crystal; method; density [g/cm³]
amorphous Ge51Se26S23; an ML model of a learned potential; 4.17
a-Al0.53Y0.47O1.306N0.129; an ML model of a learned potential; 4.11
a-Ge13S87; an ML model of a learned potential; 2.15
amorphous 80.4SiO2–11.7Y2O3–7.8TiO2 (mol%); an ML model of a learned potential; 2.84
a-Si0.93Sc0.07O1.631N0.222; an ML model of a learned potential; 2.40
amorphous Al37Mg32Ga21Ti10 oxide; an ML model of a learned potential; 3.33
a-Si20Se72Te8; an ML model of a learned potential; 3.65
amorphous Si56Y37Al7 oxynitride with 33% N; an ML model of a learned potential; 3.77
amorphous 67.1SiO2–24.2Al2O3–8.7TiO2 (mol%); an ML model of a learned potential; 2.43
a-Ge27Sb16Se57; an ML model of a learned potential; 4.73
amorphous Al66Si27Ta7 oxide; an ML model of a learned potential; 3.14
amorphous Al51Mg25Si18Sc6 oxide; an ML model of a learned potential; 2.82